In place of calculations or measurements, all entries below give a machine-learned model's estimate of what the named method would yield. Some random noise has been added.

The work of separation (relaxed, with the impurity staying on whichever surface gives the lower energy) for a film of TiN(001) on ZnTiO3(10-14) (ilmenite structure) with 4.4 atoms of F per square nanometre at the interface (remark: this method failed a lab check: a work of adhesion's change between two substrates), according to ML-estimated r2SCAN+rVV10, is 1.2 J/m2.
Entry for one Hf atom in an interstitial position and the Ge-on-Ga substitution on neighbouring sites in Ga2O3: ML-estimated HSE06 neutral-state binding energy = -0.27 eV.
For the Cd-on-Si substitution directly beside the Se_Si substitutional defect in SiGe, ordered as zinc blende (the real alloy is random), ML-estimated HSE06 gives the pair stabilization energy (energy saved by combining two neutral defects into a neutral complex) as 1.4 eV.
The entry for the Pd_La substitutional defect directly beside substitutional Cl on the O site in LaAlO3 records the ML-estimated HSE06 complex binding energy (sum of the two neutral formation energies minus that of the neutral pair) as 2.8 eV.
This section concerns an overlayer of Pt(001) on Pd2Si(11-21) (Fe2P structure) with 13.2 Cl atoms per square nanometre at the buried interface (remark: not checked against measurements), whose relaxed work of separation (cost per unit area of detaching the film, with the impurity on the more favourable face) in ML-estimated r2SCAN is 1.8 J/m2.
If you need the binding energy (neutral pair relative to its separate neutral parts, positive if bound) for Ta on the Si sublattice with Pd substituting for Si as its nearest neighbour in Si (Fd-3m), ML-estimated HSE06 gives about 2.2 eV.
The short answer is that the ML-estimated HSE06 binding energy (separated minus paired, all defects neutral) for a complex of Sn occupying one Ge site and Ag substituting for Si at nearest-neighbour separation in SiGe is 0.0 eV.
We consider Al(111)/rock salt-type HfC(110) with S impurities at 3.3e14 cm⁻² between film and substrate (remark: not checked against measurements), for which the ML-estimated r2SCAN relaxed interfacial work of separation is 2.54 J/m².
The ML-estimated HSE06 number for the capture energy (drop in energy on adding one neutral interstitial to the neutral cluster) of a monovacancy with one S substituted in its first shell in silicon with the Mn_i defect attached is 2.9 eV.
Going by ML-estimated HSE06, the pair dissociation energy (energy needed to split the neutral pair into isolated neutral defects) for a single Li atom replacing W directly beside the Al adatom in monolayer WSe2 should be 3.7 eV.
The table lists the ML-estimated r2SCAN interfacial segregation energy (energy at the preferred interface site, taking the semiconductor interior as zero) for an interstitial Ta atom at the interface between Yb and Si(111) (remark: an idealized interface) as -2.0 eV.
The relaxed film-substrate work of separation that ML-estimated r2SCAN+rVV10 assigns to an interface holding H impurities at 1.3e15 cm⁻² between Tl(0001) and TaN-ended Ta2N(11-21) (ε-Fe2N structure) (remark: this method has passed no lab check, and failed one on pairs that react) is 0.9 J/m2.
Applied to Sc2O3 (Ia-3) containing the Co interstitial and Re at a site normally held by Sc as nearest neighbours, ML-estimated HSE06 gives the pair stabilization energy (energy saved by combining two neutral defects into a neutral complex) as 1.7 eV.
The value we adopt for the ML-estimated r2SCAN film-substrate work of separation (including relaxation, with the impurity remaining on the surface where it is more stable) of Cu(111) on N-ended TaN(0001) (tungsten carbide structure) with 11.5 atoms of N per square nanometre where the two meet (remark: not checked against measurements) is 0.17 J/m².
The entry for the nearest-neighbour pair of an extra Li atom between lattice sites and Br substituting for C in 3C-SiC records the ML-estimated HSE06 pair stabilization energy (energy saved by combining two neutral defects into a neutral complex) as 0.1 eV.
Note that the ML-estimated HSE06 defect-pair binding energy for substitutional Te on the C site immediately neighbouring the Sc interstitial in 4H-SiC (remark: all defects neutral) is -0.6 eV.
The ML-estimated HSE06 prediction for the incremental binding energy (separate cluster and interstitial minus the combined complex, all neutral) of a vacant site bordered by two S in substitutional positions in Ge (Fd-3m) with the Ni_i defect attached is 2.5 eV.
